ML estimates (not calculations):

With ML-r2SCAN, we obtain for the crystalline TiVN₂–a-HfO₂ interface, interfacial oxygen 7 nm⁻² (remark: a learned potential made the glass; this method failed a lab check) a metal gate effective work function of 5.29 eV. With ML-HSE06, we obtain for a (1 1 0)-oriented surface of ZnSr₂TeO₆ in Fm3̄m, No. 225 (from the bulk band edges) an ionization energy of 7.70 eV. Calculations on amorphous Hf53Mg22Zr14Si11 oxide with ML-r²SCAN with HSE06's shift (remark: a learned potential made the glass; this method failed a lab check) yield a predicted Tauc optical gap of 5.54 eV. With ML-HSE06, we obtain for a (213̄1)-oriented surface of HfPbS₃ in R3c, No. 161 (from the bulk band edges) an ionization energy of 6.25 eV. With an ML model of the study of adsorption in HSE06+D4 (starting from r²SCAN's structures), we obtain for a (0 0 1)-oriented surface of TiHfC in C2/m, No. 12 an E_ads of CO (HSE06+D4) of -3.42 eV. Calculations on Ag₃CuV₅Zr₁₁Mg in P3m1, No. 156 with ML-PBEsol yield a predicted VBM–CBM gap of 0.00 eV. Calculations on amorphous Ga₁₃Ge₁₃Te₆₅Se₉ with an ML model of a learned potential yield a mass density (ρ) of 5.26 g cm⁻³. Calculations on the (10-10) surface of Hf3ZrAs4 in P3m1 with ML-PBEsol yield an E_vac − EF of 4.13 eV. Calculations on the MgTc–a-SiO₂ interface with ML-r2SCAN (remark: a learned potential made the glass) yield a work of separation with slabs frozen at the interface geometry of 1.25 J/m². With ML-r²SCAN+rVV10, we obtain for a CuNbO₃(110)/Cu₃TaS₄(110) junction (remark: this method failed a lab check) a work of separation of 0.88 J/m². Calculations on InRu₂La₂ in Immm, No. 71 with ML-r2SCAN yield a ħω_p of 3.45 eV. Calculations on SrAlCl4 in P-6 with ML-r2SCAN yield a predicted VBM–CBM gap of 3.76 eV. Calculations on manganous thiocyanate (Mn(SCN)₂) in C2/m, No. 12 with ML-r²SCAN+rVV10 and PBEsol+U yield an electronic contribution to the dielectric constant of 4.45. Calculations on the NbC(100)–monolayer Bi₂Se₃ interface with ML-r²SCAN+rVV10 with HSE06 band edges (remark: this method failed a lab check) yield an n-SBH of -0.89 eV. Calculations on BiSiS in P213 with ML-r2SCAN yield a bulk elastic modulus of 38.2 GPa. Calculations on Ir₄Ga₂In₉NbSr₂ in Pmm2, No. 25 with ML-r2SCAN yield a predicted VBM–CBM gap of 0.00 eV. Calculations on In0.4375Al0.5625As0.75Sb0.25/In0.875Al0.125P on AlP0.5Sb0.5(001) with ML-HSE06 with spin–orbit coupling (remark: this method failed a lab check) yield a hole barrier from In₀.₄₃₇₅Al₀.₅₆₂₅As₀.₇₅Sb₀.₂₅ into In₀.₈₇₅Al₀.₁₂₅P of 0.65 eV. With ML-r²SCAN+rVV10 with HSE06 band edges, we obtain for P63/mmc Ti3Al(0001) on P63mc CdS(11-20) (remark: this method failed a lab check) an n-SBH of -0.12 eV. Calculations on the junction between InAlAs (In fraction 0.125) and In₀.₄₃₇₅Ga₀.₅₆₂₅As₀.₈₁₂₅P₀.₁₈₇₅ on InP(001) with ML-HSE06 with spin–orbit coupling (remark: this method failed a lab check) yield a hole barrier from In₀.₁₂₅Al₀.₈₇₅As into In₀.₄₃₇₅Ga₀.₅₆₂₅As₀.₈₁₂₅P₀.₁₈₇₅ of -0.33 eV. Calculations on Ti₇O₈N₃ in C2/m, No. 12 with ML-r2SCAN yield an elastic shear modulus of 96 GPa. With ML-r2SCAN, we obtain for a (1 0 1)-oriented surface of W₄RhLi₃ in I4/mmm, No. 139 an E_vac − EF of 3.47 eV. Calculations on Rh₂Sn on Ga₂AsSb(001) with ML-r2SCAN yield an interfacial energy per unit area (γ_int) of 0.33 J/m². Calculations on AlHg₂AgTe₄ in Pc, No. 7 (temperature: 300) with ML-r²SCAN+rVV10 yield an average lattice thermal conductivity κL at room temperature without isotope scattering (Boltzmann transport equation, r2SCAN) of 0.38 W/m-K. Calculations on the junction between In₀.₃₁₂₅Ga₀.₆₈₇₅As₀.₈₁₂₅Sb₀.₁₈₇₅ and GaAsSb (Sb fraction 0.5) on In₀.₂₅Al₀.₇₅Sb(001) with ML-HSE06 with spin–orbit coupling (remark: this method failed a lab check) yield a hole barrier from In₀.₃₁₂₅Ga₀.₆₈₇₅As₀.₈₁₂₅Sb₀.₁₈₇₅ into GaAs₀.₅Sb₀.₅ of -0.10 eV. With ML-r2SCAN, we obtain for amorphous Fe85N10Mo5 (remark: a learned potential made the glass; the modulus is about 15% above a fully relaxed glass's) a Young's modulus of elasticity of 148 GPa. With ML-r2SCAN, we obtain for a (1 1 0)-oriented surface of PdTiSi₂ in Pmc2₁, No. 26 a NH₃ adsorption energy using the regularized-restored SCAN (r²SCAN) functional of -1.02 eV. With ML-r²SCAN+rVV10, we obtain for amorphous 57.5HfO₂·27.6TeO₂·11.5B₂O₃·3.4Ta₂O₅ (remark: a learned potential made the glass) a Young's modulus of elasticity of 86 GPa. With ML-r2SCAN, we obtain for the neutral V_O defect in Rh₄Sc₃SrO₁₂ in R3̄m, No. 166 (O-rich chemical potentials) a formation energy E_f of 3.16 eV. With ML-r2SCAN, we obtain for Tb2Cu3Si5 in Ibam an intrinsic resistivity at 300 K of 21.9 uOhm cm. With ML-r²SCAN+rVV10, we obtain for the neutral V_P defect in ZrSc₂P₂ in Ibam, No. 72 (P-rich chemical potentials) a formation energy E_f of 4.42 eV. Calculations on BiScO3/YInO3 on LaScO3(001) with an ML model of a dielectric-dependent hybrid with spin–orbit coupling (remark: this method failed a lab check) yield a hole barrier from BiScO₃ into YInO₃ of 0.64 eV. Calculations on Rb2SeI6 in P4/mnc with ML-r²SCAN+rVV10 yield an effective mass (holes) of 1.23 mₑ.